Estimates only: a machine-learned model predicted what each named method would give, and no value below is a calculation or measurement. Some random noise has been added.

Based on estimated HSE06, the pair binding energy (energy of the isolated neutral defects minus that of the neutral pair) for a complex of an interstitial Zr atom and one C atom in place of a host Ga atom at nearest-neighbour separation in zinc-blende GaP is estimated at 2.6 eV.
Method: estimated HSE06; property: binding energy (drop in energy from two distant neutral defects to one neutral pair); structure: an interstitial Ni atom next to Cl at a site normally held by O in bixbyite In2O3; value: about -0.2 eV.
For reference, the estimated HSE06 pairwise binding energy for HfSiO4 with one C atom in place of a host O atom sitting right next to interstitial W (remark: all defects neutral) is 6.8 eV.
Using estimated HSE06, we find that the binding energy (separated minus paired, all defects neutral) for an extra Li atom between lattice sites and an extra N atom between lattice sites in adjacent positions in the GaP (F-43m) lattice is 1.9 eV.
Estimated HSE06 | substitutional Sb on the Se site adjacent to Na substituting for Mo in monolayer MoSe2 (remark: all defects neutral) | defect-pair binding energy | 1.0 eV
The neutral-pair binding energy that estimated HSE06 assigns to the S-on-O substitution in the first coordination shell of Mn at a site normally held by Cu in cuprite Cu2O is -0.12 eV.
Q: What is the estimated HSE06 pair dissociation energy (energy needed to split the neutral pair into isolated neutral defects) for one Mn atom in an interstitial position immediately neighbouring the O_i defect in zinc-blende ZnSe? A: about 3.13 eV.
Estimated pair binding energy for a pair of adjacent defects in TiO2 (I41/amd) comprising substitutional N on the O site and Si occupying one O site (remark: all defects neutral) (estimated HSE06): about 0.1 eV.
The table lists the estimated HSE06 neutral complex binding energy for substitutional Mn on the Sr site as a nearest neighbour of one Zr atom in an interstitial position in SrTiO3 as 4.6 eV.
Estimated HSE06 predicts the neutral-state binding energy for H occupying one O site and Ba substituting for Sn on neighbouring sites in SnO2 (P42/mnm) to be 2.12 eV.
If estimated HSE06 is used for the first-neighbour pair formed by substitutional Bi on the Te site and one Nb atom in place of a host Cd atom in zinc-blende CdTe, the resulting pair binding energy (neutral charge states, negative if unbound) is about 2.05 eV.
Using estimated HSE06, we find that the pair dissociation energy (energy needed to split the neutral pair into isolated neutral defects) for the 1NN complex of Te on the O sublattice with one Se atom in place of a host O atom in TiO2 (P42/mnm) is 0.82 eV.
The entry for the first-neighbour pair formed by N at an interstitial site and one Co atom in an interstitial position in ZnSe records the estimated HSE06 neutral complex binding energy as 3.49 eV.
